These calculated values have been blurred a little, so none is exact

1. GeO2 (space group P3121), La migration by the interstitial mechanism, α-quartz, charge +3: approximate r2SCAN migration barrier (along [0 0 1]) 1.06 eV
2. InP (space group F-43m), Sn migration by the interstitial mechanism, zinc-blende, charge +2: approximate HSE06 migration barrier (in all three dimensions) 1.28 eV